{"formula": "Al₃InO₆", "sg": "P1̄", "case": "pair of Al_In and In_Al antisite defects, charge: 0", "xc": "ML-r²SCAN", "formation energy of a pair of neighbouring anti-site defects [eV]": 0.15}
{"formula": "a-InAsTeSe (atomic ratio In:As:Te:Se = 30:11:31:28)", "xc": "ML-r2SCAN+rVV10", "remark": "a learned potential made the glass", "formation energy per atom (E_form) [eV per atom]": -0.30}
{"formula": "In0.625Al0.375As0.875Sb0.125/AlAs0.25Sb0.75 on GaSb(001)", "xc": "ML-HSE06 with spin–orbit coupling", "remark": "this method failed a lab check", "VBO (In₀.₆₂₅Al₀.₃₇₅As₀.₈₇₅Sb₀.₁₂₅ − AlAs₀.₂₅Sb₀.₇₅) [eV]": -0.08}
{"formula": "Nb₄O₁₁Sr₄", "sg": "P4/mmm", "case": "migration of the oxygen vacancy, path: the easiest", "xc": "ML-r2SCAN on a learned potential's paths", "activation energy for migration [eV]": 1.32}
{"formula": "HfO₈Ti₃", "sg": "Cmmm", "xc": "ML-r2SCAN+rVV10", "enthalpy of formation [eV per atom]": -3.46}
{"formula": "AlAsO₄", "sg": "I4̄", "case": "neutral point defect V(O), O-rich", "xc": "ML-r²SCAN", "defect formation enthalpy ΔH_f [eV]": 3.25}
{"formula": "CuNSr (112̄2)", "sg": "P6̄m2", "xc": "ML-r²SCAN", "surface energy σ [J/m²]": 0.91}
{"formula": "calcium titanate (010)/indium phosphide (100)", "xc": "ML-r2SCAN+rVV10 with HSE06 band edges", "VBO (CaTiO₃ − InP) [eV]": -2.35}